## Nd14Bi2S3O33 [P-1, triclinic]
ML-HSE06 results
remark: 4f levels left out
predicted least direct gap: 4.5 eV

## O4H6P10 [P21/c, monoclinic]
ML-HSE06 results
predicted least direct gap: 3.0 eV

## TeBr2 [R-3m]
ML-HSE06 results
predicted least direct gap: 1.7 eV

## La2WO5 [I4/m, tetragonal]
ML-HSE06 results
predicted least direct gap: 1.7 eV

## TaNdO4 [I41/amd]
ML-HSE06 results
remark: 4f levels left out
predicted least direct gap: 5.8 eV

## LiSr2LuF2O7 [P4/mmm]
ML-r²SCAN results
predicted least direct gap: 3.2 eV

## Nb5Tl6Fe4I20Cl10 [P-1, triclinic]
ML-HSE06 results
predicted least direct gap: 1.4 eV

## La2Mg2Ge2S [R-3m, rhombohedral]
ML-r2SCAN+rVV10 results
predicted least direct gap: 0.8 eV